compound; symmetry; system; theory; remark; result
cubic HfB12(110) on an orthorhombic BaGeO3(001) substrate; -; -; ML-r2SCAN+rVV10 with HSE06 band edges; this method failed a lab check; Φ_Bn 0.49 eV
Li5La5Zn3Cd2As10; Fdd2; -; ML-HSE06 with spin-orbit coupling where it matters, over all directions; -; conduction-band effective mass 0.51 m0
Nb2O5(111) covered by Al(001); -; -; ML-r2SCAN+rVV10 with HSE06 band edges; -; Φ_Bn 0.31 eV
magnesium beryllium phosphide MgBe8P6; P21/m; lithium replacing magnesium; an ML model of the study of a defect (r2SCAN+rVV10, against HSE06's band edges); further charges may be stable; defect formation energy (DFE) with E_F at the center of the band gap, under defect-favoring growth conditions -0.12 eV
Zr6TaV2SiSn6; C222; -; ML-revTPSS; -; predicted energy band gap 0.00 eV
Y3MnFe2C6; Amm2; -; ML-DFT (r2SCAN); -; predicted energy band gap 0.00 eV
orthorhombic Bi2SiO5(110) with a 1T-PdTe2(0001) overlayer; -; -; ML-r2SCAN+rVV10; this method failed a lab check; W_sep 0.32 J/m^2
Zr5Si3 contact on ZnO(10-10); -; -; ML-DFT (r2SCAN); -; interface energy per unit area -1.41 J/m^2